Estimates for ideal, clean interfaces

ML-predicted r2SCAN+rVV10 run on cubic yttrium phosphide (100)/tetragonal titanium diantimonide (110) finished: work of separation per unit area = 1.02 J/m²
ML-predicted r2SCAN+rVV10 run on α-Pt2Si(101)/β-W(111) finished: work of separation per unit area = 4.99 J/m²
ML-predicted r2SCAN+rVV10 run on cubic tantalum nitride (100)/trigonal SrMg2N2(10-11) (remark: this method failed a lab check: work of separation) finished: work of separation per unit area = 1.43 J/m²
ML-predicted r2SCAN+rVV10 run on tetragonal NbPd3(101)/monoclinic hafnium tritelluride (001) finished: work of separation per unit area = 2.53 J/m²
ML-predicted r2SCAN+rVV10 run on R-3m Y2C(0001) on I-42m Cu2CdGeTe4(001) (remark: this method failed a lab check: work of separation) finished: work of separation per unit area = 2.21 J/m²
ML-predicted r2SCAN+rVV10 run on Fm-3m PbS(100) on P-3m1 CaMg2Bi2(0001) finished: work of separation per unit area = 0.82 J/m²
ML-predicted r2SCAN+rVV10 run on cubic titanium carbide (100)/cubic lanthanum monoselenide (100) finished: work of separation per unit area = 1.48 J/m²
ML-predicted r2SCAN+rVV10 run on perovskite Ti3AlC(100)/tetragonal magnesium silicon arsenide (001) (remark: this method failed a lab check: work of separation) finished: work of separation per unit area = 2.41 J/m²
ML-predicted r2SCAN+rVV10 run on sodium(110)/tantalum carbide (110) (rock salt type) (remark: this method has passed no lab check, and failed one on pairs that react) finished: interface separation energy = 1.83 J/m²
ML-predicted r2SCAN+rVV10 run on rhombohedral nickel titanate (0001)/trigonal magnesium iodide (0001) finished: work of separation per unit area = 0.37 J/m²
ML-predicted r2SCAN+rVV10 run on I4/mmm Li2CN2(101) on C2/m MgV2O6(001) finished: work of separation per unit area = 0.86 J/m²
ML-predicted r2SCAN+rVV10 run on B2 ErMg(100)/orthorhombic trinickel boride (001) finished: work of separation per unit area = 4.04 J/m²
ML-predicted r2SCAN+rVV10 run on Fd-3m ZrW2(110) on I4/mmm Ba3In2O6(001) (remark: this method failed a lab check: work of separation) finished: work of separation per unit area = 2.12 J/m²
ML-predicted r2SCAN+rVV10 run on cubic LaCd(111)/cubic SrPd2(111) finished: work of separation per unit area = 2.66 J/m²
ML-predicted r2SCAN+rVV10 run on Pm-3m NdHg(111) on Fm-3m Co2FeSi(111) finished: work of separation per unit area = 2.98 J/m²
ML-predicted r2SCAN+rVV10 run on lanthanum(001)/V-terminated trivanadium silicide (001) (A15 type) (remark: this method has passed no lab check, and failed one on pairs that react) finished: interface separation energy = 2.72 J/m²